{"formula": "Sr5TeSe4", "sg": "I4/m", "xc": "ML-r2SCAN+rVV10", "effective mass of electrons [m0]": 0.39}
{"formula": "tetragonal Mn₄AlRh₅", "sg": "P4/mmm", "xc": "ML-DFT (r2SCAN)", "shear modulus G [GPa]": 96}
{"formula": "La3Mn2Cu4O12", "sg": "Ima2", "xc": "ML-hybrid DFT (HSE06)", "predicted band gap [eV]": 1.77}
{"formula": "monoclinic BaGa₂Al₄O₁₀", "sg": "P2₁/c", "case": "point defect V_{O}", "xc": "ML-r2SCAN with HSE06 band edges", "remark": "further charges may be stable", "(+/0) thermodynamic transition level above the valence band edge [eV]": 2.81}